Estimates from a network trained on simulations for possibly hypothetical materials (not simulated directly)

| crystal | method | remark | conduction band discontinuity ΔE_c (positive if higher in β-Al0.25In0.5Ga1.25O3) [eV] |
|---|---|---|---|
| β-Al0.75In0.25GaO3/β-Al0.25In0.5Ga1.25O3 on β-Al0.5Ga1.5O3(010) | an ML model of a dielectric-dependent hybrid with spin–orbit coupling | this method failed a lab check | -0.9 |